{"formula": "Zr3MgC3", "sg": "Pmma", "xc": "ML-r2SCAN+rVV10", "shear sound velocity [km/s]": 4.50}